Machine-learning estimates for possibly hypothetical materials.

compound, space group, case, functional, remark, result
tetragonal HoTeF, #129, -, ML-r²SCAN, -, ionic permittivity 12
F-43m CdTe(100) on 4H SiC(11-20), -, -, ML-r2SCAN+rVV10 with HSE06 band edges, -, conduction offset (film less substrate) -1.2 eV
rhombohedral BiScS3, #167, -, ML-r²SCAN, -, predicted band gap with spin-orbit coupling 1.3 eV
tetragonal Zn3Ba9O16, #115, -, ML-r2SCAN+U shifted to the HSE06 gap, -, efficiency of an ideal solar cell 0.5 μm thick by direct absorption 6 %
tetragonal BiRhIrO6, #102, -, ML-r²SCAN, -, transverse sound speed 2.8 km/s
triclinic TaNb5AlPd, #1, -, ML-r²SCAN, -, Young's modulus 151 GPa
TaFe2Ir6, C2/m, -, ML-r²SCAN, -, magnetisation 0.02 T
rhombohedral Hf2Pd17, #166, -, ML-r²SCAN, -, interband ε2 (2 eV) 21
Co7Nb3, Immm, -, ML-r²SCAN, -, magnetisation 0.72 T
Ba4CrGeS8, P-1, -, ML-r²SCAN, -, hydrostatic bulk modulus 39 GPa
hexagonal GdLiTl, #189, -, ML-r²SCAN, -, states at Fermi level with spin-orbit coupling 0.40 per eV per atom
orthorhombic Hf3Si3NiPt12W7, #62, -, ML-r²SCAN, -, interband ε2 (5 eV) 12
trigonal Ti2Ag7, #162, -, ML-r²SCAN, -, Poisson ratio 0.35
orthorhombic GeSbS, #52, -, ML-r2SCAN+rVV10, -, isochoric specific heat at 298 K 0.30 J/(g K)
orthorhombic Y4Cr3Mo3O24, #21, -, ML-r2SCAN+rVV10 shifted to the HSE06 gap, -, refractive index at 589 nm (along c) 2.1
orthorhombic Ca6RhAu5, #71, -, ML-r²SCAN, -, cohesive energy 3.7 eV/atom
monoclinic CoCrP2Se6, #5, -, ML-r2SCAN+rVV10, -, magnetic moment 0.26 μB per atom
orthorhombic PrTeI, #59, Co interstitial, "ML-r2SCAN+rVV10, against HSE06's band edges", 4f levels left out, "defect's deepest level, from the nearer band edge 0.7 eV"
trigonal Zn5O4S, #156, -, ML-r²SCAN, -, zero point energy 55 meV/atom
monoclinic Tl2ZnBe2F8, #5, -, ML-r2SCAN shifted to the HSE06 gap+SOC, -, refractive index at 589 nm 1.7
triclinic Ba2LaWO6, #2, -, ML-r2SCAN+U, -, elastic constant (C66) 42 GPa
Sr2LaNbO6, C2/m, -, ML-r²SCAN, -, hole polaron binding 320 meV
monoclinic SrPr2In2O7, #8, -, ML-HSE, 4f levels left out, predicted least direct gap 4.1 eV
FrLaZn2Cl8, R-3, -, ML-r2SCAN+SOC, -, r2SCAN gap with the coupling 4.3 eV